Estimates, from a fitted model

Each compound, then its ML-estimated band gap [eV]
Mo₀.₉W₀.₁O₀.₈₉Cl = 1.47
TaCrTeO₆ = 2.72
Ag6Sb3AsP6O22 = 3.41
Cs₁.₉₄Na₀.₀₆Ga₂Se₅ = 2.21
Sb₁.₉Bi₀.₁Se₃ = 1.05
Ca₈Al₁₀Bi₁₂O₄₁ = 3.18
Li₄ZnP₂ = 1.87
K6BiTe4Br = 1.54